# Surrogate-model predictions for possibly hypothetical materials

Calculations on Zn0.0625Mg0.9375S0.6875Se0.3125/In0.375Ga0.625As on GaAs(001) with ML-HSE06 with spin–orbit coupling (remark: this method failed a lab check) yield an electron barrier from the first layer into the second of -0.80 eV.

Calculations on monoclinic Zr₂IrSi₂(111) (space group #12) with ML-r2SCAN yield a work function of 3.95 eV.

Calculations on the KCuO₂ (110)/TaAl (110) (P4/mmm) interface with ML-r2SCAN+rVV10 (remark: this method failed a lab check) yield a work of separation of 4.05 J/m².

With ML-HSE06, we obtain for monoclinic Mg₇Be₇Zn₇CrInS₂₄ (space group #3) an estimated band gap of 2.28 eV.

With ML-r2SCANh, we obtain for hexagonal caesium peroxide (Cs₂O₂) (space group #194) a static dielectric constant of 8.2.

With ML-r2SCAN, we obtain for an amorphous SiO₂–HfO₂ dielectric stack incorporating a layer of Ga–Sc–O with cation fractions of 50% Ga and 50% Sc (remark: a learned potential made the glass; this method failed a lab check; the HfO2 is largely crystalline) a threshold shift of -0.034 V.

Calculations on the a-SiO₂/ScZn interface with ML-r2SCAN (remark: a learned potential made the glass; this method failed a lab check) yield an effective work function of 3.50 eV.

Calculations on cubic Ca₆BiSbN₂ (space group #225) with ML-r2SCAN+rVV10 yield a mean electron effective mass of 0.250 m_e.

Calculations on the SnO₂ (110)/NdCuS₂ (001) heterojunction with ML-r2SCAN+rVV10 with HSE06 band edges (remark: 4f levels left out) yield a valence offset (film less substrate) of -2.61 eV.

Calculations on tetragonal Ta₃Fe₂Cu (space group #123) with ML-r2SCAN yield a formation energy of 0.03 eV/atom.

With ML-r2SCAN, we obtain for monoclinic Al₅Ga₅Pd₂Se₁₆ (space group #5) (remark: without LO-TO splitting) a highest zone-center phonon frequency of 389 cm-1.

With ML-r2SCAN, we obtain for orthorhombic AgZnGa₃ (space group #63) a plasma frequency of 6.76 eV.

Calculations on monoclinic La₃GdO₆ (space group #12) with ML-r2SCAN0 yield an electronic permittivity of 3.64.

With ML-r2SCAN, we obtain for amorphous Zr75Si25 oxide (remark: a learned potential made the glass) a static dielectric constant of 17.3.

Calculations on an isolated Mn solute atom in alpha-elemental chromium with ML-r2SCAN yield a heat of solution from its element of 0.26 eV.

Calculations on tetragonal Sr₂HfNi₁₃P₈ (space group #139) with ML-r2SCAN yield a phonon-limited resistivity at 300 K of 55 μΩ cm.

With ML-r2SCAN, we obtain for orthorhombic Ca₃Rh₂Ge₇ (space group #65) a formation energy of -0.53 eV/atom.

Calculations on an isolated Mn solute atom in hexagonal strontium (Sr) (space group #194) with ML-r2SCAN yield a heat of solution from its element of 0.94 eV.

Calculations on orthorhombic GaTiTaO₆ (space group #33) with ML-r2SCAN yield a shear modulus of 100 GPa.

With ML-HSE06, we obtain for the (001) surface of Sr2CaWO6 (space group I4/m) (from the bulk band edges) an ionization energy of 5.79 eV.

With ML-r2SCAN, we obtain for amorphous Se71Ta29 oxide (remark: a learned potential made the glass) a static dielectric constant of 13.9.

Calculations on Pt (111) on top of quartz-type GeO₂ (0001) with ML-r2SCAN+rVV10 (remark: this method failed a lab check) yield a work of separation of 0.45 J/m².

Calculations on the (112) surface of Eu4In2N (space group I41/amd) with an ML model of the study of adsorption in HSE06 (starting from r2SCAN's structures) yield an adsorption energy of S by HSE06 of -2.70 eV.

With ML-r2SCAN+rVV10, we obtain for amorphous Ti55Cr45 oxide (remark: a learned potential made the glass) a density of 4.07 g/cm³.